Estimated by a model fitted to DFT

{"compound": "wurtzite BeO", "space_group": "P63mc", "system": "N on O's site next to W on Be's site", "method": "ML-HSE", "remark": "shallow levels aren't counted", "(-/2-) defect level above the top of the valence band [eV]": 8.64}
{"compound": "zinc-blende ZnTe", "system": "Mn substituting for Zn paired with P substituting for Zn", "method": "ML-estimated HSE", "remark": "shallow levels aren't counted", "(+/0) defect level above the top of the valence band [eV]": 1.03}
{"compound": "HfO₂", "space_group": "Pca2₁", "system": "Fe substituting for Hf paired with a missing O atom", "method": "estimated HSE", "remark": "shallow levels aren't counted", "(3+/2+) defect level above the top of the valence band [eV]": 0.39}
{"compound": "c-Si", "system": "As on a lattice site paired with Fe in an interstitial position", "method": "ML-HSE", "remark": "shallow levels aren't counted", "(+/0) defect level above the top of the valence band [eV]": 1.05}
{"compound": "InGaZnO4", "space_group": "P2/m", "system": "Ca on In's site next to Mg on Zn's site, an ordered alloy", "method": "ML-HSE", "remark": "shallow levels aren't counted", "(0/-) defect level above the top of the valence band [eV]": 0.43}
{"compound": "C", "space_group": "Fd3̄m", "system": "single vacancy paired with vanadium in an interstitial position", "method": "estimated HSE", "remark": "shallow levels aren't counted", "(-/2-) defect level above the top of the valence band [eV]": 4.95}
{"compound": "corundum (Al₂O₃)", "system": "B substituting for Al paired with Si substituting for Al", "method": "surrogate HSE", "remark": "shallow levels aren't counted", "(-/3-) defect level above the top of the valence band [eV]": 7.51}
{"compound": "4H-SiC", "space_group": "P63mc", "system": "O on Si's site next to Ti on Si's site", "method": "ML-predicted HSE", "remark": "shallow levels aren't counted", "(2+/+) defect level above the top of the valence band [eV]": 0.59}
{"compound": "monoclinic ZrO₂", "space_group": "P2₁/c", "system": "Si substituting for Zr paired with Te substituting for O", "method": "ML-estimated HSE", "remark": "shallow levels aren't counted", "(4+/2+) defect level above the top of the valence band [eV]": 1.39}
{"compound": "zinc-blende InP", "space_group": "F4̄3m", "system": "As substituting for In paired with F in an interstitial position", "method": "ML-estimated HSE", "remark": "shallow levels aren't counted", "(0/-) defect level above the top of the valence band [eV]": 1.09}
{"compound": "MgO", "space_group": "Fm3̄m", "system": "Zr substituting for Mg paired with F in an interstitial position", "method": "estimated HSE", "remark": "shallow levels aren't counted", "(0/-) defect level above the top of the valence band [eV]": 5.95}
{"compound": "beta-Ga2O3", "space_group": "C2/m", "system": "C on O's site next to interstitial Fe", "method": "ML-HSE", "remark": "shallow levels aren't counted", "(6+/5+) defect level above the top of the valence band [eV]": 1.44}
{"compound": "cuprite Cu₂O", "system": "antisite O on the Cu sublattice paired with Sr substituting for Cu", "method": "ML-estimated HSE", "remark": "shallow levels aren't counted", "(2+/+) defect level above the top of the valence band [eV]": 0.11}
{"compound": "rhombohedral AlLaO₃", "space_group": "R3̄c", "system": "In substituting for Al paired with In substituting for La", "method": "ML-estimated HSE", "remark": "shallow levels aren't counted", "(+/0) defect level above the top of the valence band [eV]": 0.31}
{"compound": "zinc-blende GaAs", "space_group": "F-43m", "system": "W on Ga's site next to interstitial Ga", "method": "ML-predicted HSE", "remark": "shallow levels aren't counted", "(2+/+) defect level above the top of the valence band [eV]": 0.74}
{"compound": "beta-Si₃N₄", "space_group": "P6₃/m", "system": "B substituting for Si paired with Ga substituting for Si", "method": "surrogate HSE", "remark": "shallow levels aren't counted", "(-/2-) defect level above the top of the valence band [eV]": 1.65}